Predictions of a model fitted to DFT for real and hypothetical materials.

| compound | symmetry | case | theory | remark | result |
|---|---|---|---|---|---|
| La₂Mg₃Ni₂Al | P3̄m1, #164 | - | ML-r²SCAN | - | K0 57 GPa |
| FeRhNiCu | Pc, #7 | - | ML-r²SCAN | - | ħω_p 4.9 eV |
| Mo2N on 4H-SiC(0001) | - | - | ML-r²SCAN | - | interfacial energy γ 1.1 J m-2 |
| LiSr2Fe2N3 | C2/c | (110) surface, from the bulk band edges | ML-HSE | - | ionization energy 2.7 eV |
| (001)-oriented Y₇Th₃Te₃As₂Pt surface | I4/mmm, #139 | - | ML-RPBE | - | H adsorption energy (RPBE) -0.4 eV |
| ML tungsten disulfide covered by a-Ta₀.₉Ac₀.₁O₂.₄ | - | - | ML-r²SCAN with hybrid band edges | a learned potential made the glass; this method failed a lab check | band offset CBM(insulator) − CBM(semiconductor) 0.9 eV |
| ReO3 on β-Ga2O3(100) | - | - | ML-r²SCAN with HSE06 band edges | this method failed a lab check | n-type Schottky barrier 2.2 eV |
| Sb(BF₄)F₄ | P2₁/c, #14 | - | ML-r²SCAN+rVV10 | - | formation energy per atom -2.7 eV per atom |
| SnGe₇Te₈ | R3m, #160 | Se_Te | an ML model of the study of a defect (r²SCAN+rVV10, against HSE06's band edges) | further charges may be stable | ΔHf of the defect at EF = E_VBM + Eg/2 in its most favorable growth limit 0.2 eV |
| zinc orthostannate | Imma, #74 | - | ML-r²SCAN+rVV10 | - | direction-averaged phonon thermal conductivity of the isotopically pure crystal at 300 K from the Boltzmann transport equation with r2SCAN 14 W/m-K |
| I4/mcm Fe2B(001) on F-43m InP(100) | - | - | ML-r²SCAN+rVV10 with HSE06 band edges | this method failed a lab check | n-type Schottky barrier 0.6 eV |
| In₀.₁₈₇₅Al₀.₁₈₇₅Ga₀.₆₂₅As/cadmium sulfide heterojunction on CdS₀.₈₁₂₅Te₀.₁₈₇₅(001) | - | - | ML-HSE06 with spin–orbit coupling | this method failed a lab check | band offset CBM(second layer) − CBM(first layer) -0.2 eV |
| beryllium oxide (101̄0)–osmium(0001) interface | - | - | ML-r²SCAN+rVV10 | this method failed a lab check | separation work 0.9 J m-2 |
| dinickel germanide contact on cadmium telluride (001) | - | - | ML-r²SCAN with HSE06 band edges | this method failed a lab check | n-type Schottky barrier 0.4 eV |
| GeRh3C | Pm-3m | - | ML-r²SCAN+rVV10 | - | predicted bandgap 0.0 eV |
| amorphous SiO2/HfO2 with an oxide layer of 50% Al and 50% Yb | - | - | ML-r²SCAN | a learned potential made the glass; this method failed a lab check; the HfO2 is largely crystalline | Vt shift -0.08 V |
| iron tetraboride contact on F-terminated diamond(110) | - | - | ML-r²SCAN with HSE06 band edges | this method failed a lab check | n-type Schottky barrier 1.0 eV |
| BiAl3P4 | Pmn21 | - | ML-HSE | - | predicted bandgap 1.3 eV |
| Ca6Ni5O15 | P21 | - | ML-r²SCAN+U | without LO-TO splitting | highest Γ-point phonon frequency 694 cm^-1 |
| (101̄7)-oriented Sr₃Y₄O₉ surface | R3, #146 | - | ML-r²SCAN | - | specific surface energy 1.2 J m-2 |
| C₁₅H₁₂Br₂N₂ | P1̄, #2 | - | ML-HSE | - | predicted bandgap 3.7 eV |
| MgMn2Au4Al | P4/mmm | neutral Au vacancy, Au-rich | ML-r²SCANh | - | ΔEf 0.9 eV |
| Au₃SnP₇ | P2₁/m, #11 | - | ML-r²SCAN | - | G-modulus 50 GPa |
| Pm3̄m ScRh₃(100) deposited on Fm3̄m germanium telluride (100) | - | - | ML-r²SCAN+rVV10 | this method failed a lab check | ideal work of separation (W_sep) 3.2 J m-2 |